{"compound": "Hf1 Mg1 S3", "space_group": "C2/m, no. 12", "system": "S_i center, growth conditions giving the lowest defect formation energy", "method": "ML-r2SCAN with HSE06 band edges", "remark": "further charges may be stable", "midgap formation energy [eV]": 1.34}